Estimates for ideal, clean interfaces

Cd (0001)/Tc (0001) interface | estimated r2SCAN+rVV10 | work of separation (WoS) 2.4 J/m²
YPd3 (110)/Hf3AlN (001) interface | estimated r2SCAN+rVV10 | work of separation (WoS) 4.08 J/m²
ThNi2 (10-11)/ScSi (111) interface | estimated r2SCAN+rVV10 | work of separation (WoS) 2.69 J/m²
Pm-3m YbIn(110) on Fm-3m Rh(111) | estimated r2SCAN+rVV10 | work of separation (WoS) 3.52 J/m²
Sr(111) on LaScO3(100) (orthorhombic perovskite structure) | estimated r2SCAN+rVV10 (remark: this method failed a lab check: a work of adhesion's change between two substrates) | interfacial cleavage energy 0.84 J/m²
K2PtCl6 (111)/Rb2PtCl6 (111) interface | estimated r2SCAN+rVV10 | work of separation (WoS) 0.34 J/m²
HfGe2 (001)/TiRu (100) interface | estimated r2SCAN+rVV10 | work of separation (WoS) 4.54 J/m²
Pm-3m RbCaF3(110) on I-42d CuGaSe2(110) | estimated r2SCAN+rVV10 | work of separation (WoS) 0.68 J/m²
YSi (111)/SrMg2N2 (10-11) interface | estimated r2SCAN+rVV10 (remark: this method failed a lab check: work of separation) | work of separation (WoS) 0.98 J/m²
Pm-3m NdB6(111) on P63/mmc WSe2(0001) | estimated r2SCAN+rVV10 (remark: this method failed a lab check: work of separation) | work of separation (WoS) 0.46 J/m²
Ti5Te4 (110)/As2SO6 (001) interface | estimated r2SCAN+rVV10 (remark: this method failed a lab check: work of separation) | work of separation (WoS) 0.52 J/m²
HoRh (110)/ZnSb2O6 (101) interface | estimated r2SCAN+rVV10 (remark: this method failed a lab check: work of separation) | work of separation (WoS) 3.71 J/m²